ML-r2SCAN+rVV10 gives CsNaPbBr4 (space group I4mm) an electron effective mass me* along the c direction of 7 m₀.

ML-r²SCAN gives YLiTeS (space group R-3m) an electron effective mass me* along the c direction of 1.2 m₀.

ML-r²SCAN gives Ca3AlP3 (space group Pnma) an electron effective mass me* along the c direction of 0.9 m₀.

ML-r2SCAN+rVV10 gives Mn7H10N2O (space group Pca21) an electron effective mass me* along the c direction of 3 m₀.

ML-r²SCAN gives Li2NiS2 (space group Cmc21) an electron effective mass me* along the c direction of 1.8 m₀.

ML-r²SCAN gives gallium metaphosphate (space group P-3c1) an electron effective mass me* along the c direction of 0.6 m₀.

ML-r2SCAN+U+rVV10 predicts that VN2Cl (space group Cmcm) has an electron effective mass me* along the c direction of 1.9 m₀.

ML-r²SCAN predicts that K2BeSnS4 (space group I-4) has an electron effective mass me* along the c direction of 0.6 m₀.

ML-r2SCAN+U gives VCrF6 (space group R-3) an electron effective mass me* along the c direction of 10 m₀.

ML-r2SCAN+rVV10 gives potassium monophosphide (space group P212121) an electron effective mass me* along the c direction of 0.7 m₀.

ML-r2SCAN+rVV10 gives Ra6As3Br2Cl (space group C2/c) an electron effective mass me* along the c direction of 0.4 m₀.

ML-r²SCAN predicts that CaLaCuGaO5 (space group P-1) has an electron effective mass me* along the c direction of 1.2 m₀.

ML-r2SCAN+rVV10 predicts that YSeI (space group Pmmn) has an electron effective mass me* along the c direction of 1.8 m₀.

ML-r²SCAN gives Ca8P5F (space group I-4) an electron effective mass me* along the c direction of 0.8 m₀.

ML-r2SCAN+rVV10 gives BiN2F5 (space group Immm) an electron effective mass me* along the c direction of 1.9 m₀.

ML-r²SCAN gives Al3GaCu3AuS8 (space group P3121) an electron effective mass me* along the c direction of 0.3 m₀.

ML-r²SCAN gives LiAcO2 (space group Pnma) an electron effective mass me* along the c direction of 0.9 m₀.

ML-r²SCAN gives CsGeON (space group Pca21) an electron effective mass me* along the c direction of 0.3 m₀.

ML-r2SCAN+rVV10 predicts that C6H6Br2KNO3S (space group P21/c) has an electron effective mass me* along the c direction of 4 m₀.

ML-r²SCAN predicts that AgCd3Hf3F20 (space group P63/m) has an electron effective mass me* along the c direction of 1.5 m₀.

ML-r2SCAN+U predicts that TlInMo2O8 (space group P-3m1) has an electron effective mass me* along the c direction of 11 m₀.

ML-r²SCAN gives SrLiScSeS2 (space group P4/mmm) an electron effective mass me* along the c direction of 1.3 m₀.

ML-r2SCAN+rVV10 gives KTl2InCl6 (space group R-3) an electron effective mass me* along the c direction of 1.4 m₀.

ML-r²SCAN predicts that BaNa2O2 (space group I41/amd) has an electron effective mass me* along the c direction of 0.6 m₀.

ML-r²SCAN predicts that KNbTe2 (space group P63/mmc) has an electron effective mass me* along the c direction of 0.5 m₀.

ML-r2SCAN+rVV10 gives Mg2SnBr6 (space group P-31m) an electron effective mass me* along the c direction of 1.0 m₀.

ML-r2SCAN+rVV10 gives H5BNI (space group Cmc21) an electron effective mass me* along the c direction of 0.8 m₀.

ML-r2SCAN+rVV10 predicts that C4H10Cl2Sb10Zn (space group C2/c) has an electron effective mass me* along the c direction of 0.8 m₀.

ML-r2SCAN+rVV10 predicts that Fr6Ba2Sn4PbI19Cl (space group P-4m2) has an electron effective mass me* along the c direction of 1.0 m₀.

ML-r²SCAN predicts that SrYF5 (space group P212121) has an electron effective mass me* along the c direction of 1.1 m₀.

ML-r²SCAN gives GaMo6AsS9 (space group I-4) an electron effective mass me* along the c direction of 1.8 m₀.